Machine-learning estimates for known or invented materials (not first-principles results)

When amorphous SiO2/HfO2 with a mixed-oxide dipole layer (75% Pa, 25% Pm) is calculated with ML-r²SCAN (remark: a learned potential made the glass; this method failed a lab check; the HfO2 is largely crystalline), the Vth change is -0.22 V.

When amorphous SiO2/HfO2 with an oxide layer of 75% V and 25% Ti is calculated with ML-r²SCAN (remark: a learned potential made the glass; this method failed a lab check; the HfO2 is largely crystalline), the Vth change is -0.22 V.

When amorphous SiO2/HfO2 with a mixed-oxide dipole layer (75% Ga, 25% Sr) is calculated with ML-r²SCAN (remark: a learned potential made the glass; this method failed a lab check; the HfO2 is largely crystalline), the Vth change is -0.32 V.

When TmO_x-inserted amorphous SiO2/HfO2 is calculated with ML-r²SCAN (remark: a learned potential made the glass; this method failed a lab check; the HfO2 is largely crystalline), the Vth change is -0.24 V.